The numbers that follow are not calculations or measurements: all are machine-learned estimates of what the specified method would give. Some random noise has been added.

Going by surrogate r2SCAN, the relaxed separation work (lower of the values for leaving the impurity on the film or on the substrate) for the Re(0001)/tungsten carbide-type MoC(10-10) junction incorporating C impurities at 4.9e14 cm⁻² (remark: not checked against measurements) should be about 3.8 J/m2.
According to surrogate r2SCAN+rVV10, the work of adhesion (energy per area to part the interface into relaxed surfaces, leaving the impurity where the energy is lower) for an overlayer of Bi(0001) on MnP-type NiSi(111) with 7.9 C atoms per square nanometre at the buried interface (remark: this method has passed no lab check, and failed one on pairs that react) equals 0.5 J/m2.
As for rhombohedral oxyfluoride-type YOF(0001) coated with Co(0001), with a sheet density of 1.3e15 F atoms per cm² at the boundary (remark: this method failed a lab check: a work of adhesion's change between two substrates), the relaxed separation energy per unit area with surrogate r2SCAN+rVV10 comes out at about 0.7 J/m2.
Result for Sc(0001) on VB(111) (CrB structure) with F at 2/3 monolayer coverage between them (remark: not checked against measurements), surrogate r2SCAN level, interfacial work of separation: 2.44 J/m2.
When the NiAl(110)/SrO-ended cubic perovskite-type SrTiO3(001) interface with B impurities at 2.2e14 cm⁻² (remark: not checked against measurements) is treated with surrogate r2SCAN, the work of separation is 1.43 J/m2.
The relaxed separation work for the Ba(110)/rock salt-type MgO(001) stack with 1.9e14 N atoms per square centimetre between the layers (remark: this method failed a lab check: a work of adhesion's change between two substrates), according to surrogate r2SCAN+rVV10, is 0.3 J/m2.
The predicted film-substrate work of separation (including relaxation, with the impurity remaining on the surface where it is more stable) for the Ag(001)/Fe2P-type Pd2Si(11-21) interface after the addition of Ti at a dose of 3.8e14 cm^-2 (remark: not checked against measurements), using surrogate r2SCAN, is 2.3 J/m2.
Surrogate r2SCAN+rVV10 predicts the relaxed separation energy per unit area for the Mg(0001)/HfO2(-111) (baddeleyite structure) interface with B at 12.6 atoms per nm² (remark: this method failed a lab check: a work of adhesion's change between two substrates) to be about 1.01 J/m².
Surrogate r2SCAN+rVV10 film-substrate work of separation (including relaxation, with the impurity remaining on the surface where it is more stable) for the Ag(111)/K2NiF4-type Sr2TiO4(001) stack with Cr at a dose of 1.3e15 cm^-2 between the layers (remark: this method failed a lab check: a work of adhesion's change between two substrates): 1.3 J/m².
For the Sb(0001)/RuB2(110) (ruthenium diboride structure) interface after the addition of Cl at a dose of 9.9e14 cm^-2 (remark: not checked against measurements), we find the surrogate r2SCAN relaxed separation energy per unit area to be 0.2 J/m².
What does surrogate r2SCAN+rVV10 give for the relaxed work of separation of an overlayer of Tl(0001) on V-ended VB2(0001) (aluminium diboride structure) with 4.3 atoms of B per square nanometre at the buried interface (remark: this method has passed no lab check, and failed one on pairs that react)? 2.13 J/m².
Modelling the Re(0001)/Hf-ended orthorhombic perovskite-type SrHfO3(010) junction incorporating 10.0 atoms of F per square nanometre (remark: not checked against measurements) with surrogate r2SCAN, one finds that the relaxed separation work is 1.35 J/m2.
Turning to a film of Cu(111) on Al2O3(0001) (corundum structure) with a sheet density of 1.2e15 Cl atoms per cm² at the interface (remark: this method failed a lab check: a work of adhesion's change between two substrates), the surrogate r2SCAN+rVV10 interfacial work of separation (both surfaces relaxed, impurity retained by the one that binds it more strongly) amounts to about 0.55 J/m².
The short answer is that the surrogate r2SCAN relaxed work of separation (impurity left on the energetically preferred surface) for NiAl(110) deposited over 7.7 C atoms per square nanometre on TiB(210) (FeB structure) (remark: not checked against measurements) is about 2.02 J/m2.
We report the surrogate r2SCAN+rVV10 relaxed separation energy per unit area for the Pb(111)/Nb-ended NbB2(0001) (aluminium diboride structure) interface with a sheet density of 6.7e14 F atoms per cm² (remark: this method has passed no lab check, and failed one on pairs that react) as 1.2 J/m².
We report the surrogate r2SCAN relaxed work of separation (cost per unit area of detaching the film, with the impurity on the more favourable face) for TiB(210) (FeB structure) coated with Mg(0001), with B at 0.44 monolayer coverage at the boundary (remark: not checked against measurements) as about 2.6 J/m².
Surrogate r2SCAN work of separation for Mo(110) in contact with YF3(010) (β-YF3 structure) across an interface containing 1.1e15 Al atoms per square centimetre (remark: not checked against measurements): 0.5 J/m².
